Estimated by a model fitted to DFT

HfSiO4 [I41/amd], O_Si–Ag_Hf pair; ML-predicted DFT-HSE06 (remark: shallow levels aren't counted); E(+/0) - E_VBM 1.06 eV
beta-Si3N4, Y_Si–Sn_Si pair; surrogate DFT-HSE06 (remark: shallow levels aren't counted); E(+/0) - E_VBM 0.28 eV